ML estimates for materials that may not exist (not simulated directly).

PtCu5Zn3 [Imm2, No. 44] by ML-r2SCAN -> relative change in magnetic moment per unit volumetric strain, (dM/M)/(dV/V) 1.68